Estimates from a network trained on simulations for materials that may not exist:

compound; symmetry; case; functional; remark; transition level ε(0/-) measured from the VBM [eV]
TiS3 (titanium trisulfide); No. 11; point defect N_S; ML-r2SCAN+rVV10 with HSE06 band edges; further charges may be stable; 0.52
ZnSe (zinc(II) selenide); No. 216; point defect As_Se; ML-HSE; further charges may be stable; 0.70
Sr14HfZrB12O36; No. 4; point defect v_O; ML-r2SCAN with HSE06 band edges; further charges may be stable; 5.59
GeSiO4; No. 152; point defect N_O; ML-r2SCAN with HSE06 band edges; further charges may be stable; 3.59
ScSbTe3; No. 62; point defect Cr_Sc; ML-HSE; further charges may be stable; 0.84
BeSe (beryllium selenide); No. 62; point defect Li_Be; ML-HSE; further charges may be stable; 0.28
Ca2Ge2O6(O2); No. 1; point defect Al_Ge; ML-r2SCAN with HSE06 band edges; further charges may be stable; 1.60
LiThBiTe; No. 216; point defect Co_Li; ML-r2SCAN+rVV10 with HSE06 band edges; further charges may be stable; 0.80
ZnAlON; No. 26; point defect Se_N; ML-r2SCAN with HSE06 band edges; further charges may be stable; 3.66
Sr3Sc2O6; No. 139; point defect N_O; ML-r2SCAN with HSE06 band edges; further charges may be stable; 1.67
Cd2GeSiAs4; I-4; Al on Ge's site; ML-HSE; further charges may be stable; 0.01
Cs3BAs2; No. 15; point defect v_As; ML-r2SCAN+rVV10 with HSE06 band edges; further charges may be stable; 2.20